crystal; symmetry; theory; result
YTiO2N; C2/c; ML-r2SCAN shifted to the HSE06 gap; birefringence at 589 nm 0.27
La3Ag; Cmcm; ML-r2SCAN; plasmonic quality −ε1/ε2 at 633 nm 0.68